Within ML-r2SCAN, CrO<sub>3</sub> in P2<sub>1</sub>, no. 4 is found to have a Young's modulus E of 18.8 GPa. Y<sub>2</sub>In<sub>3</sub>Bi<sub>3</sub> in Cm, no. 8 was studied in ML-r²SCAN+rVV10, where its Young's modulus E equals 52 GPa. Within ML-r²SCAN+D4, Ta<sub>4</sub>WSe<sub>2</sub> in I4/mmm, no. 139 is found to have a Young's modulus E of 121 GPa. Within ML-r2SCAN, Mg<sub>7</sub>Li<sub>2</sub>In in I4/mmm, no. 139 is found to have a Young's modulus E of 55 GPa.